Approximate values from a learned model for materials that may not exist:

Within ML-DFT-r2SCAN, Fe<sub>72</sub>P<sub>17</sub>Si<sub>11</sub> metallic glass (remark: a learned potential made the glass) is found to have an energy of formation ΔE<sub>f</sub> of -0.1 eV/atom.